Machine-learning estimates, not calculations

Within estimated HSE06, an Ag–vacancy defect pair (AgGa–VN) in alpha-gallium nitride (remark: shallow levels aren't counted) is found to have a charge-state transition level (0/+) referenced to the VBM of 1.23 eV.
Within ML-predicted HSE06, a Be–P defect pair (BeC–PC) in 4H-silicon carbide in P6$_3$mc (remark: shallow levels aren't counted) is found to have a charge-state transition level (−/0) referenced to the VBM of 1.22 eV.
Within ML-HSE06, B on Hf's site next to Mn on Hf's site in HfO2 in Pca21 (remark: shallow levels aren't counted) is found to have a charge-state transition level (3−/2−) referenced to the VBM of 3.33 eV.
C on O's site next to interstitial O in monoclinic ZrO2 in P21/c was studied in surrogate HSE06 (remark: shallow levels aren't counted), where its charge-state transition level (4−/2−) referenced to the VBM equals 3.9 eV.